Values estimated by a neural network for materials that may not exist (not simulated directly):

With ML-r2SCAN, we obtain for the Ra-Sm-Ni-Rh compound RaSm₂Ni₉Rh₆ in C2/m a lowest principal unscreened plasma frequency of 2.49 eV.
Calculations on the Sr-Au-Ga-Sn compound Sr₂AuGa₄Sn₂ in I4/mmm with ML-r2SCAN yield a lowest principal unscreened plasma frequency of 3.62 eV.
With ML-r2SCAN, we obtain for Zr₄Sb (zirconium antimonide) in I4/m a lowest principal unscreened plasma frequency of 2.94 eV.
Calculations on ZnNi₃Ge₄Pd₃Pt in C2 with ML-r2SCAN yield a lowest principal unscreened plasma frequency of 3.19 eV.
With ML-r2SCAN, we obtain for the Y-Ni-Co compound Y₂Ni₃Co₆ in Cmmm a lowest principal unscreened plasma frequency of 3.25 eV.
Calculations on ZrTa₈Sb₂AsSe₄ in P2/m with ML-r2SCAN+rVV10 yield a lowest principal unscreened plasma frequency of 1.67 eV.
Calculations on Ca₃Y₆Al₂₁ReIr in Cm with ML-r2SCAN yield a lowest principal unscreened plasma frequency of 2.05 eV.
With ML-r2SCAN, we obtain for the Sc-Ru-Sn compound ScRuSn₄ in I4/mcm a lowest principal unscreened plasma frequency of 2.48 eV.